Machine-learning estimates, not calculations

At the ML-estimated r2SCAN+rVV10 level, Pmmn Cu<sub>3</sub>Al(100)/P-3c1 Mg<sub>4</sub>Nb<sub>2</sub>O<sub>9</sub>(0001) (remark: this method failed a lab check: work of separation) shows a work of separation of 0.84 J m⁻².